Surrogate-model predictions

We ran surrogate HSE06 on the 1NN complex of Be substituting for Ca with an empty Ca lattice site in CaF2 in Fm-3m (remark: shallow levels aren't counted) and found that its ε(-2/-3) referenced to the valence band edge is 9.41 eV.
We ran surrogate HSE06 on B on Ga's site next to Nb on Ga's site in zinc-blende GaAs (remark: shallow levels aren't counted) and found that its +2/+1 thermodynamic level (from VBM) is 0.36 eV.
When Mo on Ge's site next to Sc on Ge's site in alpha-quartz GeO2 in P3121 is calculated with ML-estimated HSE06 (remark: shallow levels aren't counted), the transition level above valence band (+1/0) is 3.35 eV.
We ran ML-predicted HSE06 on a pair made of vanadium in an interstitial position and an Al dopant on a Si site in quartz (silica) in P3₂21, #154 (remark: shallow levels aren't counted) and found that its ε(2+/+) − Ev is 0.07 eV.
When interstitial Cu beside Re substituting for B in h-BN in P63/mmc is calculated with ML-predicted HSE06 (remark: shallow levels aren't counted), the location of ε(+2/+1) above the valence band edge is 1.69 eV.
When Na substituting for Zr adjacent to a single Al atom replacing Zr in monoclinic ZrO2 in P21/c is calculated with surrogate HSE06 (remark: shallow levels aren't counted), the -1/-2 thermodynamic level (from VBM) is 1.2 eV.
We ran surrogate HSE06 on Au on Si's site next to Ti on Si's site in 4H-SiC (remark: shallow levels aren't counted) and found that its -1/-2 charge-state transition energy above the VBM is 1.86 eV.
When a Ba_Sn substitution next to an extra, interstitial chromium atom in rutile SnO2 in P42/mnm is calculated with ML-HSE06 (remark: shallow levels aren't counted), the transition level above valence band (+1/0) is 2.34 eV.
We ran ML-estimated HSE06 on the nearest-neighbour pair of an extra F atom between lattice sites and Ba on the Ga sublattice in wurtzite GaN (remark: shallow levels aren't counted) and found that its location of ε(0/-1) above the valence band edge is 1.1 eV.
We ran estimated HSE06 on Mg at a site normally held by Hf immediately neighbouring Ge on the Hf sublattice in HfZrO4 in Pc (an ordered alloy) (remark: shallow levels aren't counted) and found that its (+1/0) level measured from the valence band maximum is 0.72 eV.
We ran ML-hybrid DFT (HSE06) on Al incorporated on the Si sublattice neighboring an interstitial vanadium atom in β-silicon nitride in P6_3/m, #176 (remark: shallow levels aren't counted) and found that its (-/2-) defect level above the top of the valence band is 5.46 eV.
When Se on P's site next to a vacancy of Ga in zinc-blende GaP in F-43m is calculated with ML-HSE06 (remark: shallow levels aren't counted), the energy of the +1/0 transition above the valence band top is 0.04 eV.
We ran surrogate HSE06 on a single O interstitial immediately neighbouring Fe occupying one Hf site in polar orthorhombic HfO2 (remark: shallow levels aren't counted) and found that its ε(+2/0) − E_V is 0.99 eV.
When one Zn atom in an interstitial position next to a vacancy on the O sublattice in wurtzite ZnO is calculated with estimated HSE06 (remark: shallow levels aren't counted), the ε(+4/+2) above the valence band maximum is 0.42 eV.
When the Cr_i defect adjacent to substitutional In on the Ge site in diamond-cubic Ge in Fd-3m is calculated with ML-predicted HSE06 (remark: shallow levels aren't counted), the ε(+1/0) − E_V is 0.41 eV.
When a complex of an Ag atom occupying a Zn site and O in place of one Se atom in zinc-blende ZnSe is calculated with ML-estimated HSE06 (remark: shallow levels aren't counted), the 0/-1 level, VBM-referenced is 0.46 eV.
When the Sb_Sc-Ti_Sc complex in cubic Sc2O3 in Ia-3 is calculated with ML-predicted HSE06 (remark: shallow levels aren't counted), the location of ε(0/-1) above the valence band edge is 4.92 eV.
We ran ML-HSE06 on K occupying one Al site directly beside the Si_Al substitutional defect in B3 AlAs (remark: shallow levels aren't counted) and found that its 0/-1 level relative to the VBM is 0.8 eV.
We ran ML-predicted HSE06 on the Al_In-Ta_Zn complex in crystalline InGaZnO4, with Ga and Zn ordered in rows (remark: shallow levels aren't counted) and found that its (+3/+2) level measured from the valence band maximum is 2.43 eV.
We ran surrogate HSE06 on a Si atom occupying an In site beside P in place of one Ga atom in CuAu-I ordered InGaAs2 in P-4m2 (an ordered alloy) (remark: shallow levels aren't counted) and found that its +3/+2 level, VBM-referenced is 0.17 eV.
When Si replacing a Be atom beside Nb substituting for Be in bromellite (BeO) is calculated with ML-HSE06 (remark: shallow levels aren't counted), the transition level above valence band (+1/0) is 6.46 eV.
We ran surrogate HSE06 on iron on the aluminum site next to lanthanum replacing an aluminum atom in θ-Al2O3 (remark: shallow levels aren't counted) and found that its energy of the +1/0 transition above the valence band top is 1.03 eV.
We ran ML-estimated HSE06 on the P_Si-N_i pair in SiGe, ordered as zinc blende (the real alloy is random) (remark: shallow levels aren't counted) and found that its thermodynamic +1/0 level above the valence band is 0.09 eV.
We ran ML-HSE06 on the Te-on-O substitution immediately neighbouring the Ga-on-In substitution in bixbyite In2O3 (remark: shallow levels aren't counted) and found that its ε(+2/0) above the valence band maximum is 1.45 eV.
We ran ML-HSE06 on the Sb_Si substitutional defect with a single Te atom replacing O as its nearest neighbour in hafnon, HfSiO4 (remark: shallow levels aren't counted) and found that its +1/-1 level, VBM-referenced is 4.55 eV.
We ran ML-predicted HSE06 on Sb occupying one Zn site as a nearest neighbour of a single Zr atom replacing Zn in zinc-blende ZnS (remark: shallow levels aren't counted) and found that its ε(+2/+1) above the valence band maximum is 1.63 eV.
When the Y_Ga-V_O pair in β-Ga2O3 is calculated with ML-predicted HSE06 (remark: shallow levels aren't counted), the +2/0 level, VBM-referenced is 2.87 eV.
We ran ML-estimated HSE06 on a complex of lithium on the cadmium site and silicon on the tellurium site in zinc-blende CdTe (remark: shallow levels aren't counted) and found that its -1/-3 ionization level above the VBM is 1.24 eV.
We ran ML-predicted HSE06 on an extra C atom between lattice sites adjacent to one Sn atom in place of a host Ti atom in rutile TiO2 (remark: shallow levels aren't counted) and found that its position of the +2/+1 level above the VBM is 2.36 eV.
When Ge at a C site next to a vacancy on the C site in cubic diamond (C) is calculated with ML-HSE06 (remark: shallow levels aren't counted), the thermodynamic +1/0 level above the valence band is 0.3 eV.
We ran ML-predicted HSE06 on a vacancy on the P sublattice in the first coordination shell of one Ag atom in place of a host In atom in zinc-blende InP (remark: shallow levels aren't counted) and found that its +1/-1 ionization level above the VBM is 0.71 eV.
When S substituting for O paired with substitutional Zn on the Y sublattice in bixbyite Y2O3 is calculated with ML-estimated HSE06 (remark: shallow levels aren't counted), the location of ε(+5/+3) above the valence band edge is 0.44 eV.